Output of a DFT surrogate for real and hypothetical materials.

C$_{4}$NWY$_{4}$Zn$_{2}$ (Amm2) was studied in ML-r2SCAN, where its bulk modulus B equals 136 GPa.
Nb2Co2SnSb (R3m) was studied in ML-r2SCAN, where its bulk modulus B equals 165 GPa.
Within ML-r2SCAN, MnSi$_{2}$Y (P2$_{1}$/m) is found to have a bulk modulus B of 96 GPa.
Within ML-r²SCAN+rVV10, K6TiSe11S3 (R3) is found to have a bulk modulus B of 18.0 GPa.
CaHfO$_{6}$PdSr (Fm-3m) was studied in ML-r²SCAN+rVV10, where its bulk modulus B equals 185 GPa.
Within ML-r2SCAN, In$_{4}$MgY$_{5}$ (R3m) is found to have a bulk modulus B of 57 GPa.
Al$_{20}$Ir$_{16}$Ti$_{3}$V (P4/mmm) was studied in ML-r2SCAN, where its bulk modulus B equals 214 GPa.
Within ML-r2SCAN, Cu$_{3}$GaNi$_{2}$ (P4/mmm) is found to have a bulk modulus B of 177 GPa.
Ag37Bi2As2Rh37 (P-3) was studied in ML-r2SCAN, where its bulk modulus B equals 149 GPa.
Within ML-r2SCAN, N$_{12}$Th$_{3}$W$_{4}$ (Im-3) is found to have a bulk modulus B of 251 GPa.
Within ML-r²SCAN+rVV10, Mo$_{2}$O$_{9}$TeTl$_{2}$ (C2/c) is found to have a bulk modulus B of 36.1 GPa.
Within ML-r²SCAN+rVV10, Co2SBr2 (I-4m2) is found to have a bulk modulus B of 24.9 GPa.
Sr2YSiSe5 (C2) was studied in ML-r²SCAN+rVV10, where its bulk modulus B equals 42.6 GPa.
Within ML-r2SCAN, Be$_{2}$Ge$_{3}$Sn$_{15}$Zr$_{25}$ (C2/m) is found to have a bulk modulus B of 117 GPa.
AlAuGaNb (Pmmm) was studied in ML-r2SCAN, where its bulk modulus B equals 156 GPa.
Within ML-r2SCAN, Sc3ZrSn2C2 (P3m1) is found to have a bulk modulus B of 109 GPa.